amorphous Ta45La45Ga10 oxide by ML-r²SCAN (remark: a learned potential made the glass) -> static dielectric constant 20.4
Si0.511N0.489:H glass (8 at.% H, 2.860 g/cm3) by ML-r²SCAN (remark: a learned potential made the glass) -> static dielectric constant 10.0